Approximate values from a learned model for known or invented materials (not first-principles results)

We ran ML-DFT-r2SCAN on Sc3Cd2B4 [P-3m1, no. 164] and found that its predicted VBM–CBM gap is 0.00 eV.

When GaSb(100)/BaS(100) is calculated with ML-r²SCAN+rVV10 (remark: this method failed a lab check), the separation work is 0.58 J/m^2.

When amorphous SiGeO4 on 3C-SiC is calculated with ML-r²SCAN with hybrid band edges (remark: a learned potential made the glass; this method failed a lab check), the CBO (SiGeO4 − 3C-SiC) is 2.19 eV.

We ran ML-DFT-r2SCAN on a-HfO2 with an InIr metal gate, with 7 interfacial O atoms per nm² (remark: a learned potential made the glass; this method failed a lab check) and found that its effective workfunction Φ_eff is 5.09 eV.

We ran ML-r²SCAN+D4 on Al2CS(121) surface [Pmc2_1, no. 26] and found that its ionization potential (IP) is 5.24 eV.

When a dilute Ni impurity in Mo [Im-3m, no. 229] is calculated with ML-DFT-r2SCAN, the solution energy E_sol (elemental solute reference) is 0.87 eV.

When Ca4Al6WO16 [I-43m, no. 217] is calculated with ML-DFT-r2SCAN, the effective mass (holes) is 6.5 m₀.

We ran ML-r²SCAN with hybrid band edges on amorphous Ga0.6Be0.4O1.3 on GaN (remark: a learned potential made the glass; this method failed a lab check) and found that its CBO (Ga0.6Be0.4O1.3 − GaN) is 1.09 eV.

When RuAl(110) on MgO(001) (rock salt structure) is calculated with ML-r²SCAN+rVV10 (remark: this method failed a lab check), the ideal work of separation (W_sep) is 0.88 J/m^2.

We ran ML-r²SCAN+rVV10 on CuGaSe2(110)/CoGa3(100) (remark: this method failed a lab check) and found that its separation work is 1.24 J/m^2.

We ran ML-r²SCAN+rVV10 with HSE06 band edges on F-43m GaAs(110) on R-3m CaGa2As2(10-14) and found that its VBO (GaAs − CaGa2As2) is -1.15 eV.

We ran ML-r²SCAN+rVV10 on non-crystalline tin tungsten zinc oxide (Sn0.75W0.15Zn0.1O2.05) (remark: a learned potential made the glass) and found that its density is 6.55 g cm⁻³.

We ran ML-r²SCAN+rVV10 with HSE06 band edges on SiS2(010) grown on Si(110), fit 2 and found that its VBO (SiS2 − Si) is -1.76 eV.

When Fm-3m TiN(100) on Pnma YScO3(100) is calculated with ML-r²SCAN+rVV10 (remark: this method failed a lab check), the separation work is 1.47 J/m^2.

We ran ML-HSE06+SOC on the Al0.25Ga0.75As0.8125P0.1875/MgS1−xSex (x = 0.5) heterojunction (substrate: AlAs0.25Sb0.75(001)) (remark: this method failed a lab check) and found that its VBO (Al0.25Ga0.75As0.8125P0.1875 − MgS0.5Se0.5) is 1.96 eV.

We ran an ML model of a learned potential on non-crystalline Se-Te-Si-S (11 at.% Te, 8 at.% Si and 7 at.% S, balance Se) and found that its density is 3.97 g cm⁻³.

We ran ML-r²SCAN+rVV10 on non-crystalline Pt-P-N-H (22 at.% P, 11 at.% N and 3 at.% H, balance Pt, 2.328 g/cc) (remark: a learned potential made the glass) and found that its modulus of elasticity in tension is 113 GPa.

When the In0.3125Ga0.6875As0.3125Sb0.6875/AlSb heterojunction (substrate: InP(110)) is calculated with ML-HSE06+SOC (remark: this method failed a lab check), the VBO (In0.3125Ga0.6875As0.3125Sb0.6875 − AlSb) is 0.29 eV.

When Cr on Zn's site in ZnO [F-43m] is calculated with ML-r²SCAN with HSE06 band edges (remark: further charges may be stable), the (0/-1) thermodynamic transition level above the valence band edge is 2.96 eV.

We ran ML-DFT-HSE06 on Mg4Be7ZnN8 [R-3m, no. 166] and found that its formation energy from the elements is -0.95 eV atom⁻¹.

We ran ML-r²SCAN+rVV10 on non-crystalline C-B-N (17 at.% B and 12 at.% N, balance C, 2.769 g/cc) (remark: a learned potential made the glass) and found that its formation energy per atom (E_form) is 0.31 eV atom⁻¹.

When amorphous As24Al10Ag7Se59 is calculated with ML-r²SCAN+rVV10 (remark: a learned potential made the glass), the density is 4.64 g cm⁻³.

We ran ML-r²SCAN+rVV10 on La2YMgO5Cl [P21/c] and found that its conduction-band effective mass is 2.16 m₀.

We ran ML-r²SCAN+rVV10 with HSE06 band edges on V(110) on GeO2(100) (rutile structure) and found that its n-type Schottky barrier is 0.14 eV.

We ran ML-DFT-r2SCAN on a dilute Au solute in W [Pm-3n] and found that its solution energy E_sol (elemental solute reference) is 1.41 eV.

When the V(O) defect in BaWO4 [I4_1/a, no. 88] is calculated with ML-r²SCAN with HSE06 band edges (remark: further charges may be stable), the (+1/0) thermodynamic transition level above the valence band edge is 3.28 eV.

We ran ML-DFT-r2SCAN on Fe3GaC(0001) surface [R-3m, no. 166] and found that its work function Φ is 5.00 eV.

We ran ML-r²SCAN with HSE06 band edges on NiBi2 on AlGaN2(10-10) (remark: this method failed a lab check) and found that its n-type Schottky barrier is 2.01 eV.

When non-crystalline lanthanum aluminum silicon oxide (La0.4Al0.38Si0.22O1.61) is calculated with an ML model of a learned potential, the density is 4.36 g cm⁻³.

When LaAu8Al4(102) surface [P2/m, no. 10] is calculated with ML-DFT-r2SCAN, the γ_surf is 0.97 J/m^2.

When BaCr2O6(11-1) surface [C2/m, no. 12] (from the bulk band edges) is calculated with ML-r²SCAN+U, the ionization potential (IP) is 6.31 eV.

When K7TiTe3Pb4Br3O14(01-2) surface [P-1, no. 2] is calculated with ML-DFT-r2SCAN, the γ_surf is 0.28 J/m^2.